Surrogate-model predictions

| formula | symmetry | system | functional | remark | result |
|---|---|---|---|---|---|
| diamond | - | Zn_i with charge +2 | ML-estimated HSE06 | - | diffusion barrier 1.55 eV |
| hafnon, HfSiO4 | - | P replacing a Hf atom next to Ta at a Hf site | ML-predicted HSE06 | shallow levels aren't counted | transition level above valence band (-3/-4) 6.57 eV |
| wurtzite BeO | P63mc | nearest-neighbour configuration of the Zr_Be substitutional defect and a single Zr atom replacing Be | estimated HSE06 | shallow levels aren't counted | -3/-4 charge-state transition energy above the VBM 9.36 eV |
| β-Si3N4 | P63/m | one H atom in an interstitial position and Na at a site normally held by Si side by side | ML-predicted HSE06 | - | pair binding energy at total charge +1 1.37 eV |
| wurtzite AlN | P63mc | single Ga atom replacing Al as a nearest neighbour of La substituting for Al | ML-estimated HSE06 | - | binding energy of the complex formed via Ga_Al(0) + La_Al(+2) → Ga_Al–La_Al(+2) 0.05 eV |
| HfO2 | Pca21 | K_Hf substitution next to a missing O atom | ML-estimated HSE06 | - | binding energy of the +2 complex 1.6 eV |
| zinc-blende ZnSe | - | 0 state of Si(Zn) diffusing via V(Zn) | surrogate r2SCAN | - | kinetic barrier to long-range diffusion 1.93 eV |
| α-Al2O3 | - | single N atom replacing O as a nearest neighbour of a single Li interstitial | ML-estimated HSE06 | - | complex binding energy, N_O(-1) + Li_i(+1) → N_O–Li_i(0) 0.78 eV |
| silicon | - | As_Si-Co_i pair | ML-estimated HSE06 | - | binding energy at E_F = the valence band's top -0.51 eV |
| SnO | P4/nmm | migration of interstitial W, tetragonal, charge +6 | surrogate r2SCAN | - | long-range migration barrier 1.59 eV |
| zinc-blende GaAs | F-43m | iron substituting for gallium beside a F_As substitution | ML-predicted HSE06 | - | binding energy, neutral complex from neutral partners 1.2 eV |
| bixbyite In2O3 | - | Be interstitial beside N in place of one O atom | ML-predicted HSE06 | - | reaction energy gain for N_O(+2) + Be_i(+2) → N_O–Be_i(+4) -1.1 eV |
| rutile SnO2 | P42/mnm | Si on the Sn site paired with a Co atom at an interstitial site | ML-HSE06 | shallow levels aren't counted | +2/+1 level relative to the VBM 2.23 eV |
| rutile GeO2 | P42/mnm | Zr_Ge substitutional defect adjacent to the Sr-on-Ge substitution | surrogate HSE06 | shallow levels aren't counted | 0/-1 charge-state transition energy above the VBM 1.22 eV |
| B4 ZnO | - | N substituting for O paired with Sr in place of one Zn atom | estimated HSE06 | shallow levels aren't counted | +3/0 thermodynamic level (from VBM) 0.56 eV |
| zinc-blende SiGe | - | empty Ge lattice site and the Sn_Ge substitutional defect side by side, an ordered alloy | surrogate HSE06 | - | energy gain upon Sn_Ge(0) + v_Ge(-1) → Sn_Ge–v_Ge(-1) 0.44 eV |
| Ga2O3 | C2/m | Sc interstitial, q = +3, β-phase | ML-r2SCAN | - | hopping barrier for long-range diffusion 0.89 eV |
| fluorite CaF2 | - | +2 state of interstitially diffusing Cr | ML-estimated r2SCAN | - | migration barrier 1.89 eV |
| A-type La2O3 | - | Sb-on-La substitution next to C at a site normally held by O | surrogate HSE06 | - | association energy for C_O(+1) + Sb_La(0) → C_O–Sb_La(+1) 2.28 eV |
| monoclinic ZrO2 | P21/c | nearest-neighbour pair of the Ag-on-Zr substitution and the P-on-Zr substitution | estimated HSE06 | - | complex binding energy, Ag_Zr(0) + P_Zr(+1) → Ag_Zr–P_Zr(+1) 0.93 eV |
| germanium | - | Al occupying one Ge site paired with a single I atom replacing Ge at nearest-neighbour distance | ML-estimated HSE06 | shallow levels aren't counted | transition level above valence band (+2/+1) 0.44 eV |
| 4H-SiC | - | sodium atom at an interstitial site beside tellurium in place of one silicon atom | ML-estimated HSE06 | shallow levels aren't counted | ε(0/-1) referenced to the valence band edge 3.13 eV |
| tetragonal SrTiO3 | I4/mcm | nearest-neighbor pair of N substituting for O and Al at a Ti site | surrogate HSE06 | - | association energy for Al_Ti(-1) + N_O(+5) → Al_Ti–N_O(+4) 1.09 eV |
| ZnTe | F-43m | Si migration by the vacancy mechanism, zinc-blende, on Zn's site, paired with a vacancy of Zn, charge 0 | ML-estimated HSE06 | - | rate-limiting migration barrier 1.85 eV |